According to ML-DFT-r2SCAN, Ta3In on amorphous ZrO2 with 2 O/nm² between them (remark: a learned potential made the glass; this method failed a lab check) has an effective work function of 3.93 eV.
At the ML-RPBE level, the (010) surface plane of triclinic C₁₃H₁₃BrN₂O₄ (P1̄) shows an adsorption energy of N by RPBE of 2.34 eV.
According to ML-DFT-HSE06, triclinic MgSO₄·4H₂O (P1) has an estimated band gap of 7.11 eV.
At the ML-r2SCAN+rVV10 level, a-La-Hf-Al-Si-O (cation ratio La:Hf:Al:Si = 40:26:18:16) (remark: a learned potential made the glass) shows a density of 6.06 g/cm³.
According to ML-DFT-HSE06, Rb2OsO4 (Amm2) has an estimated band gap of 2.71 eV.
According to ML-DFT-r2SCAN, monoclinic Ba₃Sr₉In₄Au₂ (P2₁/c) has a plasma frequency of 1.23 eV.
At the ML-DFT-r2SCAN level, monoclinic SnSF₂ (P2₁) shows a bulk modulus of 15.9 GPa.
According to ML-r2SCAN+rVV10, double-layer Hg₃SbSe₄I (remark: this method failed a lab check) has a work of separation of 0.339 J/m².
According to an ML model of a dielectric-dependent hybrid + SOC, β-(Al₀.₁₂₅Ga₀.₈₇₅)₂O₃/β-(In₀.₂₅Ga₀.₇₅)₂O₃ (substrate: β-Al₀.₅Ga₁.₅O₃(2̄01)) (remark: this method failed a lab check) has a hole barrier from the first layer into the second of -0.37 eV.
According to ML-DFT-r2SCAN, La3AuGa3Ge2 (P-62m) has an estimated band gap of 0.00 eV.
At the ML-r2SCAN+U level, the (10-1) surface of Li5Mn7O16 (P2/m) (from the bulk band edges) shows an ionization energy of 5.79 eV.
At the ML-r2SCAN+rVV10 level, SrUP2S8 (P42/mbc) shows a hole mass of 13.3 m_e.
According to ML-DFT-r2SCAN, CsKMoSe4 (P21/m) has a static dielectric constant of 8.1.
According to ML-HSE06 + SOC, In₀.₁₂₅Al₀.₄₃₇₅Ga₀.₄₃₇₅Sb/InAlAs (68.75% In) (substrate: InP(001)) (remark: this method failed a lab check) has a hole barrier from the first layer into the second of 0.87 eV.
At the ML-DFT-r2SCAN level, the (311̄) surface plane of monoclinic Ca₂AgSi (P2₁/m) shows an adsorption energy of O by r2SCAN of -2.23 eV.
At the ML-DFT-PBEsol level, monoclinic NaNiSe₂ (C2/m) shows a bulk modulus of 43.4 GPa.
At the ML-DFT-r2SCAN level, Ir₂Si/β-Ga₂O₃ (100) shows an interface energy of 1.25 J/m².
At the ML-DFT-r2SCAN level, Be5NiS6 (P42/mmc) (temperature: 300) shows a mean lattice thermal conductivity with one isotope of each element at 300 K by the Boltzmann equation in r2SCAN of 61 W/(m K).
According to ML-r2SCAN+rVV10 with HSE06 band edges, the interface between Cu (001) and rock salt-structured CaO (001) has an electron barrier of 2.62 eV.
At the ML-HSE06 + SOC level, AlGaP (81.25% Al)/AlGaAs (87.5% Al) (substrate: GaAs₀.₁₈₇₅P₀.₈₁₂₅(001)) (remark: this method failed a lab check) shows a hole barrier from the first layer into the second of -0.65 eV.
According to ML-GW (G0W0@r2SCAN), Ca2Ni2Ga2O9 (P-3c1) has an estimated band gap of 2.77 eV.
At the ML-DFT-r2SCAN level, a-Ta₁₃.₈Si₁₃.₁Y₆.₄Ti₂.₁O₄₄.₆N₂₀ (remark: a learned potential made the glass) shows an estimated gap with tail states of 2.56 eV.
According to ML-DFT-HSE06, triclinic Cu₃Eu₄V₆O₂₄ (P1) has an estimated band gap of 2.64 eV.
According to ML-r2SCAN with HSE06 band edges, V₃Rh/β-Ga₂O₃ (100) (remark: this method failed a lab check) has an electron barrier of 0.23 eV.